Machine-learning estimates, not calculations

Task: estimate the surrogate HSE06 result for the complex formed by an O-for-N substitution and a Re-for-B substitution in cubic boron nitride (remark: shallow levels aren't counted).
Answer: charge-state transition level (2+/1+) referenced to the VBM 2.36 eV

Task: estimate the ML-predicted HSE06 result for the complex formed by a B-for-Ga substitution and a Mg-for-Ga substitution in β-gallium(III) oxide (remark: shallow levels aren't counted).
Answer: charge-state transition level (1+/0) referenced to the VBM 0.63 eV

Task: estimate the ML-estimated HSE06 result for the complex formed by substitutional Ga and an interstitial Cr atom in diamond (carbon) (remark: shallow levels aren't counted).
Answer: charge-state transition level (1+/0) referenced to the VBM 3.04 eV

Task: estimate the ML-estimated HSE06 result for the complex formed by a Si-for-In substitution and the O vacancy in IGZO (InGaZnO4) [P2/m, No. 10] (alloy in an ordered configuration) (remark: shallow levels aren't counted).
Answer: charge-state transition level (3+/1+) referenced to the VBM 2.67 eV